Estimates from a network trained on simulations for known or invented materials.

compound & theory & specific mass [g/cm³] \\
\hline
amorphous Sb16S17Te57Se10 & an ML model of a learned potential & 5.3 \\
amorphous SiO₂-SrO-Sc₂O₃ (41.5 mol% SrO and 6.4 mol% Sc₂O₃, balance SiO₂) & an ML model of a learned potential & 3.4 \\
amorphous La₂O₃-TiO₂-SiO₂ (34.2 mol% TiO₂ and 28.8 mol% SiO₂, balance La₂O₃) & an ML model of a learned potential & 5.1 \\
amorphous SiO₂-Y₂O₃-Sc₂O₃ (15.8 mol% Y₂O₃ and 10.8 mol% Sc₂O₃, balance SiO₂) & an ML model of a learned potential & 3.3 \\
amorphous Al₂O₃-SiO₂-Ta₂O₅-SrO (29.7 mol% Al₂O₃, 18.8 mol% SrO and 15.2 mol% Ta₂O₅, balance SiO₂) & an ML model of a learned potential & 4.1 \\
amorphous Si83Mg17 oxide & an ML model of a learned potential & 2.3 \\
amorphous La63Si28Y9 oxide & an ML model of a learned potential & 5.3 \\
amorphous As₃₇Sb₁₄Se₄₉ & an ML model of a learned potential & 4.6 \\